In place of calculations or measurements, all entries below give a machine-learned model's estimate of what the named method would yield. Some random noise has been added.

For a system consisting of interstitial Au next to interstitial Cl in tetragonal SrTiO3 (I4/mcm), the ML-HSE06 hybrid DFT pairing energy (> 0 is attractive) for neutral pair from neutral constituents is about 2.10 eV.
According to ML-HSE06 hybrid DFT, the E_b for neutral defects (positive if bound) for the cadmium–antimony complex (CdZr–SbO) in HfZrO4 (hafnium zirconate) (Pc, compositionally ordered alloy) equals about 3.12 eV.
Next is the Sb-S pair (Sb_Si–S_Ge) in zinc blende Si0.5Ge0.5 (modeled as an ordered alloy), where ML-HSE06 hybrid DFT puts the binding energy E_b for neutral defects (> 0 is attractive) at 1.4 eV.
With the ML-HSE06 hybrid DFT functional, the binding energy of the complex (isolated defects minus complex) for neutral defects for a vanadium interstitial neighboring B on the Zn site in zinc blende ZnS works out to 2.83 eV.
